At the ML-DFT (r2SCAN) level, the (101) surface of CoHf3Si3 (space group C2/m, no. 12) shows a work function of 4.0 eV.

According to ML-DFT (r2SCAN), the (01-13) surface of Hf2FeN3 (space group P-3m1, no. 164) has a work function of 3.1 eV.

At the ML-r²SCAN+rVV10 level, the (01-12) surface of GaNi2Ba2 (space group P-3m1, no. 164) shows a work function of 2.6 eV.

At the ML-DFT (r2SCAN) level, the (40-1) surface of Y4Be (space group C2/m, no. 12) shows a work function of 3.2 eV.

At the ML-r²SCAN+rVV10 level, the (20-1) surface of Cr5Se8 (space group C2/m, no. 12) shows a work function of 5.1 eV.

At the ML-DFT (r2SCAN) level, the (112) surface of AlPt4Zr (space group I4/mmm, no. 139) shows a work function of 4.7 eV.

At the ML-DFT (r2SCAN) level, the (001) surface of Au3CuAlHf3S8 (space group Fmmm, no. 69) shows a work function of 5.1 eV.

According to ML-DFT (r2SCAN), the (102) surface of Sc3SbAs (space group P4/nmm) has a work function of 3.5 eV.